Throughout this document, values are a machine-learned model's estimates of what the named functional would produce, not calculations or measurements. Some random noise has been added.

Applied to an interstitial Hf atom held at a vacancy with two Te on neighbouring lattice sites in silicon, surrogate HSE06 gives the interstitial binding energy (relative to the existing neutral cluster and a distant neutral interstitial, positive if bound) as about 2.2 eV.
For a system consisting of an extra Cl atom between lattice sites with Mn occupying one Ge site as its nearest neighbour in germanium, the surrogate HSE06 pair stabilization energy (energy saved by combining two neutral defects into a neutral complex) is 0.9 eV.
The surrogate HSE06 pair binding energy (energy of the isolated neutral defects minus that of the neutral pair) for a defect pair in Si with a single Li interstitial next to a substitutional Zr atom is 1.0 eV.
For a pair of adjacent defects in wurtzite BeO comprising the Nb-on-Be substitution and Cu occupying one Be site (remark: all defects neutral), the defect-defect binding energy at the surrogate HSE06 level of theory is 7.3 eV.
The short answer is that the surrogate r2SCAN relaxed work of separation (impurity left on the energetically preferred surface) for WO3(010) (monoclinic tungsten trioxide structure) covered first with S impurities at 7.2e14 cm⁻² and then with Re(0001) (remark: not checked against measurements) is about 0.29 J/m2.
Here the work of adhesion (energy per area to part the interface into relaxed surfaces, leaving the impurity where the energy is lower) for the Zn(0001)-on-ζ-Fe2N-type W2C(101) interface carrying 3.5e14 atoms/cm² of Cl (remark: not checked against measurements) is given by surrogate r2SCAN as 1.1 J/m2.
Within the surrogate r2SCAN approximation, the relaxed adhesion energy (work per area to split the interface, minimized over which surface keeps the impurity) for Au(001) on C-ended WC(0001) (tungsten carbide structure) with H at 0.55 monolayer coverage where the two meet (remark: not checked against measurements) takes the value 1.13 J/m².
The short answer is that the surrogate HSE06 binding energy (energy released when two neutral defects form a neutral pair) for one W atom in an interstitial position and a single Al atom replacing Ga in adjacent positions in the GaP (F-43m) lattice is 0.5 eV.
Within surrogate r2SCAN, the segregation energy (energy change on moving the dopant from inside the semiconductor to its most stable interface site) for the Mo3Ge/Si(111) heterointerface hosting an interstitial Ag atom (remark: an idealized interface) comes to -2.9 eV.
The surrogate r2SCAN value of the minimum segregation energy (interface minus semiconductor interior, at the most favourable site) for one N atom in an interstitial position at the plane of contact between Ti3Cu4 and Si(110) (remark: an idealized interface) is -2.7 eV.
System: a complex of one Cu atom in place of a host Ge atom and vanadium at an interstitial site at nearest-neighbour separation in SiGe, ordered as zinc blende (the real alloy is random); functional: surrogate HSE06; defect-pair binding energy (all species neutral, positive for attraction): 1.8 eV.
